Estimates from a network trained on simulations for known or invented materials:

Calculations on Zr5AlGe2N (Cmcm) with ML-r2SCAN yield a universal elastic anisotropy (AU) of 0.32.
With ML-r2SCAN, we obtain for Ba4SrCa2 (P2) a universal elastic anisotropy (AU) of 1.84.
Calculations on tetragonal Pd₃MgBa₂As₄ (P-4m2, #115) with ML-r2SCAN yield a universal elastic anisotropy (AU) of 0.154.
With ML-r2SCAN, we obtain for monoclinic Co₂MnHf₄ (Cm, #8) a universal elastic anisotropy (AU) of 0.51.
With ML-r2SCAN+rVV10, we obtain for Ca2Zn3O2(NO3)2(SeO3)2 (Cmc21) a universal elastic anisotropy (AU) of 1.03.
Calculations on cubic ZnSr₂Ge (Fm-3m, #225) with ML-r2SCAN yield a universal elastic anisotropy (AU) of 0.130.
Calculations on orthorhombic GaIr₅Ta₄ (Pmmm, #47) with ML-r2SCAN yield a universal elastic anisotropy (AU) of 0.66.
With ML-r2SCAN, we obtain for tetragonal Ga₃PtGdGe (I4mm, #107) a universal elastic anisotropy (AU) of 0.285.
With ML-r2SCAN+rVV10, we obtain for Cs2CeIn2As4 (C2/m) a universal elastic anisotropy (AU) of 0.89.
With ML-r2SCAN, we obtain for ZnUO4 (P21/c) a universal elastic anisotropy (AU) of 1.59.
With ML-r2SCAN, we obtain for tetragonal GaCo₈ (I4/mmm, #139) a universal elastic anisotropy (AU) of 2.05.
With ML-r2SCAN+rVV10, we obtain for monoclinic Hf₆Te₃AsO₂ (C2/m, #12) a universal elastic anisotropy (AU) of 0.67.
With ML-r2SCAN, we obtain for rhombohedral RhCoRa₃O₆ (R-3c, #167) a universal elastic anisotropy (AU) of 0.84.
Calculations on trigonal Ni₉Se₂S₄ (P321, #150) with ML-r2SCAN yield a universal elastic anisotropy (AU) of 0.080.
Calculations on tetragonal Sn₅Pt₃Ge (I-4m2, #119) with ML-r2SCAN yield a universal elastic anisotropy (AU) of 0.29.
With ML-r2SCAN, we obtain for Mn2Cr3Au (Cmmm) a universal elastic anisotropy (AU) of 1.64.
With ML-r2SCAN+U, we obtain for Na16V8Se31 (P1) a universal elastic anisotropy (AU) of 0.71.
Calculations on YFeIn6 (P4/mmm) with ML-r2SCAN yield a universal elastic anisotropy (AU) of 0.130.
Calculations on orthorhombic Pt₅Al₂Mn₂ (Fmmm, #69) with ML-r2SCAN yield a universal elastic anisotropy (AU) of 0.80.
Calculations on tetragonal ordered Mg₀.₅Zn₀.₅Zr₃ (P4/mmm, #123) with ML-r2SCAN yield a universal elastic anisotropy (AU) of 0.59.
With ML-r2SCAN, we obtain for orthorhombic Ir₅LaSi₂ (Immm, #71) a universal elastic anisotropy (AU) of 0.37.
Calculations on La2NiSi (Pmc21) with ML-r2SCAN yield a universal elastic anisotropy (AU) of 0.81.
With ML-r2SCAN+rVV10, we obtain for trigonal Ti₃HoS₆ (P-3m1, #164) a universal elastic anisotropy (AU) of 0.43.
Calculations on tetragonal Mg₅Ca₂Sr₂SiF₂₂ (I-4, #82) with ML-r2SCAN yield a universal elastic anisotropy (AU) of 0.75.
Calculations on hexagonal Nb₂B₃MoP₉Pt₃ (P6/mmm, #191) with ML-r2SCAN yield a universal elastic anisotropy (AU) of 0.277.
Calculations on tetragonal Co₄Rh₂Sr (I4/mmm, #139) with ML-r2SCAN yield a universal elastic anisotropy (AU) of 0.90.
Calculations on tetragonal Zn₂Pd₂PtIrTi₂ (P-4m2, #115) with ML-r2SCAN yield a universal elastic anisotropy (AU) of 13.9.
Calculations on tetragonal Ga₂Ag (P4/mmm, #123) with ML-r2SCAN yield a universal elastic anisotropy (AU) of 1.49.
With ML-r2SCAN, we obtain for rhombohedral In₂Al₄PdSc (R-3m, #166) a universal elastic anisotropy (AU) of 0.53.
Calculations on orthorhombic Ir₃Bi₃Ag₄Al₁₂Ba (Amm2, #38) with ML-r2SCAN yield a universal elastic anisotropy (AU) of 0.30.
Calculations on tetragonal Ni₂GdP₂ (I4/mmm, #139) with ML-r2SCAN yield a universal elastic anisotropy (AU) of 0.30.
Calculations on Th2Zr6Nb7MoC16 (P63/mmc) with ML-r2SCAN yield a universal elastic anisotropy (AU) of 0.030.